Surrogate-model predictions

## Fm-3m Pd(100) on F-43m ScNiSb(110)
ML-estimated r²SCAN+rVV10 results
remark: this method failed a lab check: work of separation
work of separation: 3.38 J/m²

## cubic NbIr<sub>3</sub>(100) grown on orthorhombic NaMgF<sub>3</sub>(010)
ML-estimated r²SCAN+rVV10 results
remark: this method failed a lab check: work of separation
work of separation: 1.37 J/m²

## P4/mbm Hf3Si2(100) on Pnnm Zr2Se(110)
ML-estimated r²SCAN+rVV10 results
work of separation: 3.98 J/m²

## cubic PtAl(111) grown on rhombohedral Cs<sub>2</sub>O(0001)
ML-estimated r²SCAN+rVV10 results
remark: this method failed a lab check: work of separation
work of separation: 0.67 J/m²

## cubic HoTl(110) grown on rhombohedral Ge<sub>4</sub>As<sub>2</sub>Te<sub>7</sub>(0001)
ML-estimated r²SCAN+rVV10 results
remark: this method failed a lab check: work of separation
work of separation: 1.25 J/m²

## hexagonal Ti<sub>2</sub>InN(10-10) grown on hexagonal TaB<sub>2</sub>(10-11)
ML-estimated r²SCAN+rVV10 results
work of separation: 1.75 J/m²

## cubic YH<sub>2</sub>(111) grown on hexagonal CaIn<sub>2</sub>P<sub>2</sub>(0001)
ML-estimated r²SCAN+rVV10 results
remark: this method failed a lab check: work of separation
work of separation: 1.51 J/m²

## tetragonal TiAl(110) grown on cubic Pt(111)
ML-estimated r²SCAN+rVV10 results
work of separation: 5.35 J/m²

## tetragonal IrO<sub>2</sub>(100) grown on cubic RuTe<sub>2</sub>(110)
ML-estimated r²SCAN+rVV10 results
remark: this method failed a lab check: work of separation
work of separation: 1.75 J/m²

## cubic Cu(100) grown on trigonal Ta<sub>2</sub>C(0001)
ML-estimated r²SCAN+rVV10 results
work of separation: 4.35 J/m²

## R-3m RbTmO2(0001) on Pmmm KAuO2(010)
ML-estimated r²SCAN+rVV10 results
work of separation: 0.69 J/m²

## Nb(110) on MoB(112) (α-MoB structure)
ML-estimated r²SCAN+rVV10 results
remark: this method has passed no lab check, and failed one on pairs that react
work of separation: 4.77 J/m²

## trigonal Ti<sub>2</sub>O(10-10) grown on cubic TiC(100)
ML-estimated r²SCAN+rVV10 results
work of separation: 4.39 J/m²

## orthorhombic TaVO<sub>5</sub>(100) grown on orthorhombic Ag<sub>3</sub>PSe<sub>4</sub>(110)
ML-estimated r²SCAN+rVV10 results
work of separation: 0.2 J/m²

## Immm V3B4(001) on P6/mmm Li3N(11-20)
ML-estimated r²SCAN+rVV10 results
remark: this method failed a lab check: work of separation
work of separation: 2.88 J/m²

## P63/mmc ScTe(10-13) on C2/m Ni3Sn4(001)
ML-estimated r²SCAN+rVV10 results
work of separation: 1.85 J/m²

## orthorhombic IrGe(011) grown on InSe(0001) [P6<sub>3</sub>/mmc]
ML-estimated r²SCAN+rVV10 results
remark: this method failed a lab check: work of separation
work of separation: 0.5 J/m²

## orthorhombic ZrSi<sub>2</sub>(021) grown on orthorhombic Zr<sub>2</sub>Se(100)
ML-estimated r²SCAN+rVV10 results
work of separation: 2.15 J/m²

## tetragonal TiGa<sub>3</sub>(112) grown on cubic HoRh(110)
ML-estimated r²SCAN+rVV10 results
work of separation: 2.7 J/m²

## cubic NiAl(110) grown on cubic PrMg(100)
ML-estimated r²SCAN+rVV10 results
work of separation: 2.36 J/m²

## Pd(001)/ZnO(11−20) (wurtzite structure)
ML-estimated r²SCAN+rVV10 results
remark: this method failed a lab check: a work of adhesion's change between two substrates
work of separation: 1.54 J/m²

## cubic RhSi(100) grown on orthorhombic Pd<sub>7</sub>Se<sub>4</sub>(100)
ML-estimated r²SCAN+rVV10 results
work of separation: 2.59 J/m²

## orthorhombic ZrO<sub>2</sub>(110) grown on cubic Dy<sub>2</sub>O<sub>3</sub>(110)
ML-estimated r²SCAN+rVV10 results
work of separation: 3.16 J/m²

## rhombohedral Ti<sub>5</sub>Al<sub>2</sub>C<sub>3</sub>(0001) grown on hexagonal Ti(10-11)
ML-estimated r²SCAN+rVV10 results
work of separation: 4.24 J/m²